Compound & Symmetry & Functional & Largest piezoelectric shear constant d [pC/N] \\
\hline
BaMgFe$_{2}$TeS$_{4}$ & P-42$_{1}$c & ML-r2SCAN & 8.9 \\
Na2AgPS4 & Pmn21 & ML-r2SCAN & 31.4 \\
BaZrSi3O9 & P-6c2 & ML-r2SCAN & 2.19 \\
Sr$_{3}$SiO$_{5}$ & P-43m & ML-r2SCAN & 20.2 \\